monolayer WSe2 on Au(111) by ML-r2SCAN+rVV10 -> unrelaxed work of separation 0.62 J/m²
Zr2Al4Si2Ge3(111) surface in Amm2 by ML-r2SCAN -> surface energy 1.09 J/m²
Ag5AtCl4 in R-3m by ML-r2SCAN+rVV10 -> mean electron mass 0.239 electron masses
Cs6PdSi2 in R-3m by ML-r2SCAN -> energy of formation -0.06 eV per atom
YNiIr2B in P4/mmm by ML-r2SCAN -> energy of formation -0.65 eV per atom
Sn3SN3 in I-43m by ML-r2SCANh -> energy of formation 0.13 eV per atom
amorphous Ga10Ge24Se66 by ML-r2SCAN+D3 (remark: a learned potential made the glass) -> estimated gap without tail states 1.63 eV
NaBe4P3 in Cmcm, P vacancy by ML-r2SCAN with HSE06 band edges (remark: further charges may be stable) -> transition level above valence band (+1/0) 1.44 eV
amorphous Bi52Au28Ga20 oxide by ML-r2SCAN (remark: a learned potential made the glass) -> static dielectric constant 20.9
1L-SnS contacted by Ru(11-20) by ML-r2SCAN+rVV10 -> unrelaxed work of separation 4.32 J/m²
Zn4BeS5(100) surface in I-4 by ML-r2SCAN -> ionization potential 6.42 eV
In0.4375Ga0.5625As0.5Sb0.5/In0.25Al0.375Ga0.375Sb heterojunction, pseudomorphic on GaSb(110) by ML-HSE06 with spin–orbit coupling (remark: this method failed a lab check) -> electron barrier from the first layer into the second 0.87 eV
GaP/AlAs1−xSbx (x = 0.4375) heterojunction, pseudomorphic on GaSb(110) by ML-HSE06 with spin–orbit coupling (remark: this method failed a lab check) -> electron barrier from the first layer into the second 0.96 eV
Sr4GeTe5 in I4, temperature: 300 by ML-r2SCAN+rVV10 -> mean lattice thermal conductivity with one isotope of each element at 300 K by the Boltzmann equation in r2SCAN 1.42 W/(m K)
1L-BiOI contacted by Re(10-10) by ML-r2SCAN+rVV10 -> unrelaxed work of separation 0.81 J/m²
HfNb2Ge2 in P4/mbm, (110) surface by ML-r2SCAN -> work function 4.08 eV
ZnS(110)/HfPt3 interface by ML-r2SCAN -> interface energy 1.44 J/m²
MnIrAl in Cmcm by ML-r2SCAN -> bulk modulus 173 GPa
β-AlxIn1−xGaO3 (x = 0.5)/β-AlGaO3 heterojunction, pseudomorphic on β-Ga2O3(010) by an ML model of a dielectric-dependent hybrid with spin–orbit coupling (remark: this method failed a lab check) -> hole barrier from the first layer into the second 0.22 eV
Cu3Au(111) bonded to Sc2O3(110) (bixbyite structure) by ML-r2SCAN+rVV10 (remark: this method failed a lab check) -> work of separation 1.02 J/m²
Pnnm PtGe2(010) on R-3c Fe2O3(0001) by ML-r2SCAN+rVV10 with HSE06 band edges (remark: this method failed a lab check) -> electron barrier 1.05 eV
ZnBe5Te6 in P3m1 by ML-r2SCAN -> mean lattice thermal conductivity with one isotope of each element at 300 K by the Boltzmann equation in r2SCAN 31.4 W/(m K)
RbCuIn2Se4(001) surface in Cmcm by ML-r2SCAN+rVV10 -> ionization potential 4.67 eV
amorphous 70.2La2O3·22.1Ta2O5·7.7HfO2 by ML-r2SCAN+rVV10 (remark: a learned potential made the glass) -> formation energy -3.62 eV/atom
Ti2Al10Pt(210) surface in Fm-3m by ML-RPBE -> adsorption energy of H by RPBE -0.40 eV
In0.625Al0.25Ga0.125As/Al0.5Ga0.5As0.75Sb0.25 heterojunction, pseudomorphic on GaAs(001) by ML-HSE06 with spin–orbit coupling (remark: this method failed a lab check) -> electron barrier from the first layer into the second 0.55 eV
amorphous 61.5In2O3·30.8Ga2O3·7.7SnO2 by ML-r2SCAN (remark: a learned potential made the glass) -> static dielectric constant 14.8
Zr3TiC4 in R-3m, (01-18) surface by ML-r2SCAN -> surface energy 1.67 J/m²
BeNH in Pmn21, (110) surface by ML-r2SCAN -> ionization potential 5.12 eV
Pb2SbBr in R-3m by ML-r2SCAN+rVV10 -> shear modulus 19.4 GPa
Y12Si2Te3As4S3 in Pmmm by ML-r2SCAN+rVV10 -> estimated band gap 0.00 eV
Sr2Ag in C2/m by ML-r2SCAN -> energy of formation -0.17 eV per atom